However they are worded, all statements below give machine-learned estimates of the named method's results, not calculations or measurements. Some random noise has been added.

[ML-HSE06] The binding energy (energy released when two neutral defects form a neutral pair) for Al at an interstitial site and the vanadium-on-Ge substitution on neighbouring sites in germanium is 1.36 eV.
Entry for Nb occupying one Si site in the first coordination shell of Ru substituting for Si in SiGe, ordered as zinc blende (the real alloy is random): ML-HSE06 neutral binding energy (referenced to the two isolated neutral defects, positive if pairing is favoured) = 1.39 eV.
The ML-HSE06 functional places the binding energy (separated minus paired, all defects neutral) for a defect pair in Si (Fd-3m) with Sc at an interstitial site next to a single Cd atom replacing Si at about 2.6 eV.
The ML-HSE06 prediction for the defect-defect binding energy of a defect pair in silicon with one Se atom in place of a host Si atom next to a single S atom replacing Si (remark: all defects neutral) is about 2.3 eV.
If ML-HSE06 is used for a complex of one vacancy and one Ga and one C on adjoining lattice sites in Si (Fd-3m), the resulting total binding energy (energy released on assembling the neutral cluster from isolated neutral defects) is 1.86 eV.
Question: For substitutional Sr on the Ge site adjacent to a single Ge vacancy in SiGe, what is the neutral-pair binding energy (positive when the pair is more stable than its separate neutral parts) in ML-HSE06? Answer: 3.46 eV.
At the ML-HSE06 level, the binding energy of the added interstitial for Ti at an interstitial site added to a vacancy decorated with three P on adjacent substitutional sites in Ge (Fd-3m) (remark: all defects neutral) is 3.47 eV.
Based on ML-HSE06, the attachment energy (one extra neutral interstitial joining a neutral cluster, positive if bound) for the Cr_i defect added to the vacancy-dopant cluster Sn4V in germanium is estimated at about 1.86 eV.
In the case of a vacancy with three S on neighbouring lattice sites in silicon with Mo at an interstitial site attached, the incremental binding energy (separate cluster and interstitial minus the combined complex, all neutral) from ML-HSE06 is 1.5 eV.
Note on Ge with In occupying one Ge site sitting right next to substitutional Sr: neutral-pair binding energy (positive when the pair is more stable than its separate neutral parts) with ML-HSE06 is 0.92 eV.
Within ML-HSE06, the defect-pair binding energy for the 1NN complex of Sn substituting for Si with Ga on the Si sublattice in silicon (remark: all defects neutral) comes to 0.3 eV.
[ML-HSE06] The neutral-pair binding energy for the Y-on-Si substitution next to Cl at an interstitial site in Si (Fd-3m) is 2.8 eV.
For a system consisting of the C interstitial attached to a dopant-vacancy complex of composition Be2V in Si (Fd-3m), the ML-HSE06 interstitial binding energy (relative to the existing neutral cluster and a distant neutral interstitial, positive if bound) is about 4.54 eV.
ML-HSE06 puts the trap binding energy (last interstitial only, all species neutral, positive if trapped) for a single Hf interstitial added to a dopant-vacancy complex of composition P4V in germanium at about 2.8 eV.
Next is a cluster of two As and two B substituted next to a vacancy in silicon, where ML-HSE06 puts the total complex binding energy (summed formation energies of the neutral constituents minus that of the neutral cluster) at 4.95 eV.
ML-HSE06 | one vanadium atom in an interstitial position trapped by a vacant site bordered by three Zn in substitutional positions in Si (Fd-3m) | capture energy (drop in energy on adding one neutral interstitial to the neutral cluster) | about 2.1 eV
The ML-HSE06 result for the neutral binding energy (referenced to the two isolated neutral defects, positive if pairing is favoured) of Ge (Fd-3m) containing one H atom in place of a host Ge atom and one vanadium atom in place of a host Ge atom as nearest neighbours is 1.8 eV.
Within ML-HSE06, the total binding energy (neutral cluster relative to all its separate neutral parts, positive if bound) for the Be3SbV complex in silicon comes to 6.43 eV.
